# Output of a DFT surrogate for known or invented materials

Formula	Symmetry	Functional	Result
SiZrNi4Mg2	P-6m2	ML-r²SCAN	lightness (L*) 76.3
Ti3HfAs2	I4mm	ML-r²SCAN	elastic stiffness C11 210 GPa